Surrogate-model predictions

[surrogate HSE06] monoclinic ZrO2, Ga_Zr-Sn_Zr complex: binding energy for Ga_Zr(0) + Sn_Zr(0) → Ga_Zr–Sn_Zr(0) = 0.19 eV
[ML-predicted HSE06] Si2N2O (space group Cmc21), substitutional Mg on the Si site and interstitial H side by side: defect-pair binding energy for Mg_Si(-2) + H_i(-1) → Mg_Si–H_i(-3) = -0.94 eV
[estimated HSE06] bixbyite In2O3, substitutional As on the O site immediately neighbouring Mo substituting for In: binding energy (positive if they attract) (between neutral defects) = 1.96 eV
[ML-predicted HSE06] 4H-SiC (space group P63mc), Pt_C-O_i complex: fixed-charge binding energy (q = +2) = 1.65 eV
[surrogate HSE06] zinc-blende InP, S at a site normally held by P directly beside Be at a site normally held by In: E_B (neutral) = 1.78 eV
[ML-r2SCAN] Al2O3, diffusing Nb interstitials with charge +2, θ-phase: energy barrier for diffusion (excluding formation) = 1.41 eV
[estimated HSE06] C (space group Fd-3m), Mn substituting for C paired with a C atom at an interstitial site (remark: shallow levels aren't counted): (0/-1) level measured from the valence band maximum = 3.52 eV
[surrogate HSE06] baddeleyite-type HfO2, phosphorus replacing a hafnium atom beside magnesium on the hafnium site (remark: shallow levels aren't counted): transition level below conduction band (-3/-5) = 0.18 eV
[ML-r2SCAN] ZnTe (space group F-43m), S migration by the interstitial mechanism, zinc-blende, charge 0: migration energy = 0.55 eV
[surrogate HSE06] CaF2 (space group Fm-3m), Ta on Ca's site next to interstitial H: E_B (neutral) = 3.61 eV
[estimated HSE06] germanium, P occupying one Ge site in the first coordination shell of O substituting for Ge (remark: shallow levels aren't counted): transition level for +1/0 relative to the VBM = 0.46 eV
[ML-HSE06] In0.5Ga0.5As, with In and Ga in alternate (001) planes (the real alloy is mostly random), Sc atom occupying a Ga site paired with Sc on the In site: binding energy (positive if they attract) (Fermi level at the valence band's top) = 0.03 eV